Approximate values: calculated results with some random noise added.

Result for Ta interstitial migration in bixbyite Sc₂O₃ (Ia3̄, 5+ charge state) (remark: r2SCAN's barrier changed by -0.33 eV from the smaller supercell to the larger, so it may not be converged in the cell's size), approximate HSE06 hybrid DFT level, migration barrier (in all three dimensions): about 3.21 eV.
If you need the top of the highest hop in which the guest moves for diffusion of O-site S via O vacancies in corundum Al₂O₃ (R3̄c, neutral charge state) (remark: At the highest saddle the closed shell isn't the lowest electronic state), approximate r2SCAN meta-GGA gives about 5.08 eV.
Method: approximate r2SCAN (Ansatz, on a learned potential's structure, coarse mesh); property: segregation energy per defect; structure: a Σ27(115) grain boundary in Rh with Cl in hole 1 and O in hole 3 and Si for its tight atom; value: -1.2 eV.
Turning to the complex formed by Ga substituting for Sn and Sb substituting for Sn in tetragonal rutile SnO₂, the approximate HSE06 hybrid DFT binding energy (positive if they attract) (between neutral defects) amounts to about 2.73 eV.
The approximate r2SCAN meta-GGA result for the segregation energy at the deepest site of the P impurity in Ta at T = 450 K is -3.20 eV.
Based on approximate HSE06 hybrid DFT, the binding energy (positive if they attract) (v_Ga(-2) + H_i(+1) → v_Ga–H_i(-1)) for a vacancy of Ga next to interstitial H in zinc-blende GaSb (F-43m) is estimated at about 1.78 eV.
The predicted binding energy (positive if they attract) (F_O(+1) + v_Mg(-2) → F_O–v_Mg(-1)) for the complex formed by F substituting for O and a missing Mg atom in rock-salt MgO, using approximate r2SCAN meta-GGA, is 1.1 eV.
Applied to N_Sb at the InAs/GaSb(001) interface (1.33×10¹⁴ atoms/cm²), approximate HSE06 hybrid DFT gives the segregation energy (from the interior of GaSb) as -0.38 eV.
Note on the complex formed by N substituting for O and Nb substituting for Sn in tetragonal rutile SnO₂: metastable transition level above valence band (+4/+3) with approximate r2SCAN meta-GGA is -0.14 eV.
For reference, the approximate r2SCAN meta-GGA metastable transition level above valence band (-2/-3) for the complex formed by Al substituting for Hf and Ca substituting for Hf in m-HfO₂ is about 1.2 eV.
With the approximate r2SCAN meta-GGA functional, the energy relative to the main interface site (in place of As, in the eighth atomic layer of GaAs) for N_As at the In₀.₂₅Ga₀.₇₅As/GaAs(001) interface (1.56×10¹⁴ atoms/cm²) works out to 0.2 eV.
With the approximate r2SCAN+rVV10 functional, the unrelaxed work of separation for a Pd (110) contact to 1L GeSe (remark: the sheet didn't stay whole) works out to 3.79 J/m².
For reference, the approximate HSE06+SOC electron barrier from the first layer into the second for Hg0.1875Cd0.8125S/MgS0.75Te0.25 on InP(001) is about 1.4 eV.
In this work, the segregation energy (from the interior of Ge) for B_Ge or B_Si at the Ge/Si₀.₂₅Ge₀.₇₅(001) heterointerface (1.59×10¹⁴ atoms/cm²) (remark: the alloy is an ordered stand-in) at the approximate r2SCAN meta-GGA level is about 0.0 eV.
For a system consisting of Se on Si's site next to Se on Si's site in diamond cubic Si (Fd-3m), the approximate r2SCAN meta-GGA binding energy (positive if they attract) (Se_Si(0) + Se_Si(+1) → Se_Si–Se_Si(+1)) is 1.9 eV.
System: As on Ge's site next to interstitial O in diamond-cubic Ge (Fd-3m); functional: approximate HSE06 hybrid DFT; binding energy (positive if they attract) (Fermi level at the valence band's top): about 0.2 eV.
